Surrogate-model predictions

compound & method & remark & ideal work of separation (W$_{sep}$) [J m-2] \\
\hline
P63/mmc NbSe2(0001) on Cmcm AgCuS(110) & ML-r2SCAN+rVV10 & this method failed a lab check: work of separation & 0.65 \\